These calculated values have been blurred a little, so none is exact

At the approximate HSE06 level, C on the O sublattice directly beside the Ta_Hf substitutional defect in o-HfO2 [Pca21] (remark: some electrons of C_O–Ta_Hf(-5) may be the host's own; C_O–Ta_Hf(-5) may not be converged) shows a ε(-3/-5) − E_V of 6.25 eV.
At the approximate HSE06 level, one Li atom in place of a host Ga atom as a nearest neighbour of a single S atom replacing O in β-Ga2O3 shows a fixed-charge binding energy for Li_Ga(0) + S_O(+2) → Li_Ga–S_O(+2) of 4.51 eV.
At the approximate r2SCAN level, Ge_i, q = 0 in HfZrO4 [Pc] (ordered ferroelectric) shows a kinetic barrier to long-range diffusion (along [0 0 1]) of 1.63 eV.
At the approximate HSE06 level, the Zn_Ga-V_Ga pair in zinc-blende GaP [F-43m] (remark: Zn_Ga–v_Ga(0) can rearrange into a lower defect; the host may rearrange around Zn_Ga–v_Ga(0); Zn_Ga–v_Ga(-1) can rearrange into a lower defect; the host may rearrange around Zn_Ga–v_Ga(-1); Zn_Ga–v_Ga can rearrange into a lower defect) shows a ε(0/-1) above the valence band maximum of 0.56 eV.
According to approximate r2SCAN, Ge-site In with an adjacent Ge vacancy in the -5 charge state in rutile GeO2 (remark: The guest and the vacancy have formal charges of one sign, so they may repel, and be kept together only by the definition) has an energy barrier for diffusion (excluding formation) (along [1 -1 0]) of 3.22 eV.
According to approximate HSE06, a nearest-neighbor pair of Si replacing an Al atom and Ge substituting for Al in wurtzite AlN has a pair binding energy for a Fermi level at the conduction band's bottom of 0.79 eV.
According to approximate HSE06, the 1NN complex of one Mg atom in place of a host Al atom with one Hf atom in place of a host Al atom in θ-Al2O3 has a complex binding energy, Hf_Al(-1) + Mg_Al(-1) → Hf_Al–Mg_Al(-2) of -0.27 eV.
At the approximate HSE06 level, sulfur on the silicon site in diamond cubic Si [Fd-3m] shows a charge transition level (+1/0) below the conduction band minimum of 0.15 eV.
According to approximate HSE06, the Li_Mg substitutional defect directly beside the Li_Mg substitutional defect in B1 MgO has a complex binding energy, Li_Mg(-1) + Li_Mg(-1) → Li_Mg–Li_Mg(-2) of -0.08 eV.
According to approximate HSE06, Co migration by the interstitial mechanism in CaF2 [Fm-3m] (fluorite-type, charge +1, unpaired electrons: 2) has a migration barrier (in all three dimensions) of 2.25 eV.
According to approximate HSE06, the first-neighbour pair formed by an interstitial H atom and substitutional Zr on the In site in bixbyite In2O3 has a binding energy of the +2 complex of -0.51 eV.
At the approximate r2SCAN level, Li migration by the interstitial mechanism in Si3N4 [P63/m] (β-phase, charge +1) shows a migration enthalpy (along [0 0 1]) of 0.28 eV.
According to approximate HSE06, Ca on Y's site next to Ca on Y's site in cubic Y2O3 [Ia-3] has a complex binding energy for total charge 0 of 0.56 eV.
According to approximate HSE06, substitutional F on the O sublattice paired with a Sr_Zr substitution in monoclinic ZrO2 [P21/c] (remark: the host may rearrange around F_O–Sr_Zr(+2); the host may rearrange around F_O–Sr_Zr(+1)) has a +2/+1 level, VBM-referenced of 0.84 eV.
At the approximate HSE06 level, a complex of a single B atom replacing C and the Mg_Si substitutional defect at nearest-neighbour separation in 4H-SiC [P63mc] (remark: B_C–Mg_Si(+3) can rearrange into a lower defect; B_C–Mg_Si can rearrange into a lower defect) shows a transition level above valence band (+3/-1) of 0.81 eV.
According to approximate HSE06, the H_i-H_i pair in antiferrodistortive SrTiO3 (remark: sensitive to the host's soft mode; the perfect host can distort, which the reference lacks) has a binding energy of the neutral pair of -0.41 eV.
At the approximate HSE06 level, C on the B sublattice directly beside substitutional Al on the B site in bulk hexagonal BN shows a +1/0 level, VBM-referenced of 3.66 eV.
At the approximate HSE06 level, the first-neighbour pair formed by N substituting for As and Ga occupying one As site in ZB GaAs shows a binding energy, neutral complex from neutral partners of 0.88 eV.
According to approximate HSE06, the B_Ge-P_Si complex in zinc-blende SiGe (an ordered alloy) (remark: P_Si(+1) can rearrange into a lower defect) has a binding energy (Fermi level at the conduction band's bottom) of 0.72 eV.
At the approximate HSE06 level, the F-on-O substitution next to F on the O sublattice in cubic Sc2O3 shows a 0/-1 level relative to the VBM of 5.66 eV.
According to approximate HSE06, the first-neighbour pair formed by P occupying one Si site and P on the Si sublattice in sinoite (Si2N2O) has an energy of the 0/-2 transition above the valence band top of 5.52 eV.
At the approximate r2SCAN level, Se(S) diffusing via V(S) with charge 0 in MoS2 [P63/mmc] (bulk 2H) (remark: At the highest saddle the closed shell isn't the lowest electronic state; If the spin changes on the way, to 2 unpaired electrons, the barrier in r2SCAN could be as low as 2.49 eV; If the spin changes on the way, to 2 unpaired electrons, the barrier in HSE06 could be as low as 2.41 eV) shows a long-range migration barrier (within the (0 0 1) plane) of 2.83 eV.
At the approximate r2SCAN level, Cu(i)(0) in C [Fd-3m] (diamond-cubic, unpaired electrons: 1) shows a migration enthalpy (in all three dimensions) of 0.9 eV.
According to approximate HSE06, a H_i interstitial in zinc-blende GaSb [F-43m] (remark: the host may rearrange around H_i(-1)) has a E_C − ε(+1/-1) of 0.36 eV.